All results below come from a machine-learned surrogate that estimates what the named method would give; none is a calculation or measurement. Some random noise has been added.

Estimated interfacial work of separation for Ta(110)/In2O3(110) (bixbyite structure) with C impurities at 4.1e14 cm⁻² between film and substrate (remark: not checked against measurements) (surrogate r2SCAN): 3.1 J/m².
Note that the surrogate r2SCAN dopant segregation energy (best interface site relative to the semiconductor interior, negative if the interface is preferred) for a single O interstitial at the interface of SiGe(110) with an overlayer of TaB2 (AlB2 type) (remark: an idealized interface) is -1.18 eV.
What does surrogate r2SCAN+rVV10 give for the work of adhesion (energy per area to part the interface into relaxed surfaces, leaving the impurity where the energy is lower) of Ta(110) deposited over H at a dose of 1.1e15 cm^-2 on TiN(001) (rock salt structure) (remark: this method has passed no lab check, and failed one on pairs that react)? 1.3 J/m².
Surrogate HSE06 pair binding energy (energy of the isolated neutral defects minus that of the neutral pair) for the first-neighbour pair formed by one O atom in an interstitial position and the Te-on-Si substitution in silicon: 0.59 eV.
Our surrogate HSE06 estimate of the association energy (energy released on pairing, with all species neutral) for the first-neighbour pair formed by an extra Zn atom between lattice sites and an extra W atom between lattice sites in Ge is about 1.3 eV.
Note on interstitial C directly beside O on the As sublattice in zinc-blende BAs: pairing energy (isolated neutral defects minus neutral pair, positive if bound) with surrogate HSE06 is about 3.75 eV.
The table lists the surrogate r2SCAN+rVV10 work of separation after relaxation for Au(001) bonded to Ni2B(112) (CuAl2 structure) with 2.4e14 atoms/cm² of Zr in between (remark: this method has passed no lab check, and failed one on pairs that react) as 3.2 J/m2.
[surrogate HSE06] The neutral-state binding energy for the 1NN complex of the Au interstitial with interstitial F in CeO2 is 1.44 eV.
Going by surrogate r2SCAN+rVV10, the work of adhesion (energy per area to part the interface into relaxed surfaces, leaving the impurity where the energy is lower) for Ag(001) on PtCoO2(01-12) (delafossite structure) with 2/3 ML of O between them (remark: this method has passed no lab check, and failed one on pairs that react) should be about 1.7 J/m².
The surrogate r2SCAN relaxed work of adhesion for TiSi2(010) (C49 structure) coated with Bi(0001), with 9.7e14 O atoms per square centimetre at the boundary (remark: not checked against measurements) is 0.1 J/m².
Evaluating the segregation energy (minimum dopant energy over interface sites minus its energy within the semiconductor) for one Ti atom in an interstitial position at the plane of contact between W and Si(111) (remark: an idealized interface) with surrogate r2SCAN gives -1.9 eV.
Surrogate HSE06 predicts the defect-pair binding energy (all species neutral, positive for attraction) for the O_i defect with O substituting for C as its nearest neighbour in 3C-SiC to be 3.6 eV.
